Estimates for ideal, clean interfaces

| Compound | Theory | Remark | Work of separation [J/m²] |
|---|---|---|---|
| NiS (11-20) [R3m]/YPt3 (111) [Pm-3m] interface | estimated r2SCAN+rVV10 | - | 2.13 |
| Pnnm CuSe2(001) on P42/mnm GeO2(110) | estimated r2SCAN+rVV10 | this method failed a lab check: work of separation | 0.86 |
| SrNbO3 (100) [Pnma]/LiPd (10-10) [P-6m2] interface | estimated r2SCAN+rVV10 | - | 2.61 |
| F-43m NiMnSb(100) on P-3m1 CaZn2As2(0001) | estimated r2SCAN+rVV10 | this method failed a lab check: work of separation | 1.81 |
| Y3Ge5 (011) [Fdd2]/CrB4 (101) [Pnnm] interface | estimated r2SCAN+rVV10 | - | 2.26 |
| PtSn (10-11) [P6_3/mmc]/Mg (0001) [P6_3/mmc] interface | estimated r2SCAN+rVV10 | - | 2.42 |
| C2/m CoGe(001) on Pm-3m LuPd(110) | estimated r2SCAN+rVV10 | - | 3.26 |
| Zn (0001) on WO2 (100) | estimated r2SCAN+rVV10 | this method has passed no lab check, and failed one on pairs that react | 0.79 |